ML estimates for known or invented materials (not first-principles results)

[ML-r²SCAN+rVV10] Zr7H7NS4W (space group P-1): cohesive energy with spin-orbit coupling = 5.26 eV/atom
[ML-r2SCAN] Cu3Si (tricopper silicide) (space group Pmmm): states at Fermi level = 0.273 per eV per atom
[ML-r²SCAN+rVV10] Nb4CSe20N (space group C2/c): hole density of states mass = 4.4 m_e
[ML-r²SCAN+rVV10] C20H14ClNO4 (space group P-1): hole mass (along c) = 4.8 m_e